Machine-learning estimates, not calculations

Task: estimate the ML-estimated r2SCAN result for vacancy-mediated nitrogen diffusion in In2O3 (space group Ia-3) (bixbyite, on O's site, paired with a vacancy of O, charge -1).
Answer: migration barrier 2.33 eV

Q: What does ML-estimated HSE06 give for mobile interstitial Re in the 0 charge state in SiC (space group F-43m) (3C)?
A: The energy barrier for diffusion (excluding formation) is 1.77 eV.

Q: What does ML-HSE06 give for Na_int in charge state +1 in MgO (space group Fm-3m) (rock-salt)?
A: The diffusion barrier is 1.1 eV.

Q: What does ML-estimated HSE06 give for Co_i(+2) in diamond?
A: The migration enthalpy is 1.06 eV.

Q: What does ML-predicted r2SCAN give for the interstitial W atom [0] in orthorhombic Si2N2O?
A: The migration barrier is 1.01 eV.

Q: What does surrogate r2SCAN give for Pd substituting N and migrating via a N vacancy in TiN (rock-salt)?
A: The activation energy for migration is 3.51 eV.

Task: estimate the ML-HSE06 result for In migration by the interstitial mechanism in CdTe (space group F-43m) (zinc-blende, charge +1).
Answer: migration barrier 0.87 eV

Q: What does surrogate HSE06 give for Fe on the Sn site paired with a Sn vacancy, q = -4 in SnO2 (rutile)?
A: The rate-limiting migration barrier is 2.22 eV.

Task: estimate the ML-predicted r2SCAN result for B on the Ni site paired with a Ni vacancy in fluorite-type NiSi2.
Answer: migration barrier 2.52 eV

Task: estimate the ML-r2SCAN result for the interstitial Au atom carrying total charge +1 in GaP (zinc-blende).
Answer: long-range migration barrier 0.52 eV

Task: estimate the surrogate r2SCAN result for Sc on the Ag site paired with a Ag vacancy in Ag (space group Fm-3m) (fcc).
Answer: kinetic barrier to long-range diffusion 0.65 eV

Q: What does surrogate r2SCAN give for Ge_i [+1] in cubic BN?
A: The migration barrier is 2.12 eV.

Task: estimate the ML-r2SCAN result for In in interstitial configuration in charge state +1 in BeO (space group P63mc) (wurtzite).
Answer: long-range migration barrier 1.06 eV

Task: estimate the ML-predicted HSE06 result for Nb_int [+4] in Cu2O (cuprite).
Answer: rate-limiting migration barrier 0.91 eV

Q: What does surrogate HSE06 give for Co(i)^0 in YF3 (space group Pnma) (orthorhombic)?
A: The rate-limiting migration barrier is 0.55 eV.

Q: What does estimated r2SCAN give for N_O with a neighbouring V_O, q = +3 in SrTiO3 (space group I4/mcm) (tetragonal)?
A: The migration barrier is 1.05 eV.